Machine-learning estimates, not calculations

* diamond cubic silicon [Fd-3m, No. 227], Mn interstitial defect paired with a H interstitial defect (Mn_i–H_i): ML-predicted hybrid DFT (HSE06) pair binding energy (energy released on pairing) for H_i′ + Mn_i^• → (H_i–Mn_i)^× 1.9 eV
* monoclinic hafnium oxide [P2_1/c, No. 14], Sn at the Hf position paired with Na at the Hf position (SnHf–NaHf): ML-predicted hybrid DFT (HSE06) pair binding energy (energy released on pairing) for neutral pair from neutral constituents 0.31 eV
* SiC [P63mc], Hf migration by the vacancy mechanism, 4H, on Si's site, paired with a vacancy of Si, charge +2: ML-predicted hybrid DFT (HSE06) migration barrier 4.8 eV
* m-zirconia, Cu interstitial defect paired with Ca at the Zr position (Cu_i–Ca_Zr): estimated hybrid DFT (HSE06) pair binding energy (energy released on pairing) for Ca_Zr′′ + Cu_i^•• → (Ca_Zr–Cu_i)^× 1.2 eV
* α-alumina [R-3c, No. 167], Co interstitial defect paired with Sn at the Al position (Co_i–Sn_Al): surrogate hybrid DFT (HSE06) pair binding energy (energy released on pairing) for Sn_Al^• + Co_i^••• → (Sn_Al–Co_i)^•••• -1.44 eV
* β-silicon nitride, Li at the Si position paired with Fe at the Si position (LiSi–FeSi): ML-predicted hybrid DFT (HSE06) (remark: shallow levels aren't counted) E(-3/-4) - E_VBM 3.55 eV
* β-Ga2O3 [C2/m], Sr on Ga's site next to interstitial O: ML-hybrid DFT (HSE06) pair binding energy (energy released on pairing) for neutral pair from neutral constituents 1.59 eV